Estimates for ideal, clean interfaces

ZrB12(111) covered by PrCd(100) by ML-r²SCAN+rVV10 => interface separation energy 3.98 J/m²
Mg2Ge(110) covered by PtGe2(101) by ML-r²SCAN+rVV10 (remark: this method failed a lab check: work of separation) => interface separation energy 1.81 J/m²